Surrogate-model predictions

B(11-20)/HfS3(001) / ML-r²SCAN+rVV10 / work of separation W_sep 1.73 J m⁻²
ThSe(100)/BiInO3(010) / ML-r²SCAN+rVV10 (remark: this method failed a lab check: work of separation) / work of separation W_sep 2.94 J m⁻²
R-3m CuAlO2(01-12) on R-3m B6P(10-11) / ML-r²SCAN+rVV10 / work of separation W_sep 1.82 J m⁻²
FeRh(110)/Na(110) / ML-r²SCAN+rVV10 / work of separation W_sep 1.37 J m⁻²
SrS(100)/WS2(0001) / ML-r²SCAN+rVV10 / work of separation W_sep 0.32 J m⁻²
P6/mmm YSi2(10-11) on P63/mmc Mg(10-10) / ML-r²SCAN+rVV10 / work of separation W_sep 1.48 J m⁻²
Sc(0001) deposited on BeO(11−20) / ML-r²SCAN+rVV10 (remark: this method failed a lab check: a work of adhesion's change between two substrates) / work of separation W_sep 1.27 J m⁻²
Sr(001) deposited on NbN(110) / ML-r²SCAN+rVV10 (remark: this method has passed no lab check, and failed one on pairs that react) / work of separation W_sep 2.31 J m⁻²
Fd-3m La2Zr2O7(110) on R-3c NdAlO3(11-20) / ML-r²SCAN+rVV10 / work of separation W_sep 1.03 J m⁻²
LuPd(111)/SrMg(110) / ML-r²SCAN+rVV10 / work of separation W_sep 1.87 J m⁻²
I4/mcm CuAl2(211) on Fm-3m SrS(100) / ML-r²SCAN+rVV10 (remark: this method failed a lab check: work of separation) / work of separation W_sep 0.87 J m⁻²
Ccce AuSn4(010) on Im-3m Cr(100) / ML-r²SCAN+rVV10 / work of separation W_sep 2.64 J m⁻²
Fd-3m NdPt2(110) on F-43m SiGe(110) / ML-r²SCAN+rVV10 (remark: this method failed a lab check: work of separation) / work of separation W_sep 2.99 J m⁻²
Y3Ge5(001)/MgO(100) / ML-r²SCAN+rVV10 (remark: this method failed a lab check: work of separation) / work of separation W_sep 0.72 J m⁻²
Ta3Al2C(110)/SiO2(100) (P41212) / ML-r²SCAN+rVV10 (remark: this method failed a lab check: work of separation) / work of separation W_sep 2.81 J m⁻²
HfB2(10-11)/TiTe2(0001) / ML-r²SCAN+rVV10 / work of separation W_sep 0.88 J m⁻²
TaS3(10-1)/VRh3(110) / ML-r²SCAN+rVV10 / work of separation W_sep 2.01 J m⁻²
BP(110)/ZrS3(001) / ML-r²SCAN+rVV10 / work of separation W_sep 0.45 J m⁻²
GaSb(100)/MgTiO3(0001) / ML-r²SCAN+rVV10 / work of separation W_sep 0.74 J m⁻²
SrNbO3(101)/SrRuO3(010) / ML-r²SCAN+rVV10 / work of separation W_sep 3.91 J m⁻²
InGaAs2(001) [zincblende (100)]/AlNbO4(001) / ML-r²SCAN+rVV10 / work of separation W_sep 0.49 J m⁻²
Mg(10-10)/ZrRu(100) / ML-r²SCAN+rVV10 / work of separation W_sep 3.52 J m⁻²
Be(0001) deposited on rutile-type SiO2(110) / ML-r²SCAN+rVV10 (remark: this method failed a lab check: a work of adhesion's change between two substrates) / work of separation W_sep 0.77 J m⁻²
P63mc InN(11-20) on Pm-3m BaSnO3(110) / ML-r²SCAN+rVV10 / work of separation W_sep 1.53 J m⁻²